Estimates for ideal, clean interfaces

Calculations on WB(001) (I4_1/amd) on a PtSn2(110) (Fm-3m) substrate with ML-predicted r2SCAN+rVV10 yield a work of separation of 2.21 J/m². With ML-predicted r2SCAN+rVV10, we obtain for Al2O3(0001) (R-3c) on a Li3Sb(111) (Fm-3m) substrate a work of separation of 2.47 J/m². Calculations on Im-3m Ta(100) on Pm-3m CsPbF3(100) with ML-predicted r2SCAN+rVV10 (remark: this method failed a lab check: work of separation) yield a work of separation of 1.81 J/m². Calculations on IrO2(100) with a Mo(110) overlayer with ML-predicted r2SCAN+rVV10 (remark: this method has passed no lab check, and failed one on pairs that react) yield a work of separation of 4.62 J/m². With ML-predicted r2SCAN+rVV10, we obtain for Hf3Ge2(110) (P4/mbm) on a MoO2(10-1) (P2_1/c) substrate a work of separation of 3.46 J/m². Calculations on PrB6(111) (Pm-3m) on a HfRu(111) (Pm-3m) substrate with ML-predicted r2SCAN+rVV10 yield a work of separation of 3.42 J/m². Calculations on YPt2(100) (Fd-3m) on an Er(10-10) (P6_3/mmc) substrate with ML-predicted r2SCAN+rVV10 yield a work of separation of 3.67 J/m². Calculations on MgBe2N2(0001) (P-3m1) on a GeO2(10-11) (P3_121) substrate with ML-predicted r2SCAN+rVV10 yield a work of separation of 1.84 J/m². Calculations on ThNi2(0001) (P6/mmm) on a HfO2(100) (P4_2/nmc) substrate with ML-predicted r2SCAN+rVV10 (remark: this method failed a lab check: work of separation) yield a work of separation of 1.85 J/m². With ML-predicted r2SCAN+rVV10, we obtain for P4/mbm Nb3Si2(110) on Pnma Co2Si(001) a work of separation of 4.92 J/m². With ML-predicted r2SCAN+rVV10, we obtain for Al-terminated Ti3AlC2(0001) with a Sb(0001) overlayer (remark: this method has passed no lab check, and failed one on pairs that react) a work of separation of 0.87 J/m². Calculations on SnF3(100) (Fm-3m) on a MgO(100) (Fm-3m) substrate with ML-predicted r2SCAN+rVV10 yield a work of separation of 0.47 J/m².